Estimates, from a fitted model

Table. ML-estimated band gap [electron-volts].
Cl6PbRb4 4.30
Ge0.9Sn0.1SbTe3 0.47
Cd4GeS6Co0.0045Mn0.0005 2.50
ZrSe1.82S0.18 1.07
Ag3Al2GaSe6 2.31
FeO15SrTa2V3 1.80
Rb1.44Mn3.5Ti4.5O16 1.91
Cd3O6Se 3.20
K2TcI5.52F0.48 1.28
Sr2ZnCu1.7Co0.3S2O2 2.33
Li0.7Zn0.5Ge1.5Ga0.3N3 3.41
P3Si3Ta 0.86
GaN0.2P0.8 1.87
Cs0.6Rb1.4ZnGe3Se8 2.33
I41/amd In1.99Nd0.01S3 2.08
AgLaS3Sr 2.71
Cd0.97Zn0.03S 2.45
Al0.93Cu1.07Se1.9 2.63
Fdd2 MgSe4SiSr 3.19
Hg7.5As4Cl5.4F0.6 1.78
Br3GeH5N2Sn 2.76
R-3m ErOF 7.11
CsNa2O4Ta 4.52
C2 Ge3K4O9Sr 4.63
Er3Fe5SiO14 2.15
Cu13Ge3MoO16 1.76
Ag1.2BaK0.8Se2 2.18
Mo0.11W0.89S2 2.09
BaFFeTe2 0.63
Ge2MnN4Sr 2.26
R-3m In0.95Gd0.05AlMgO4 4.81
CdDyRbTe3 1.77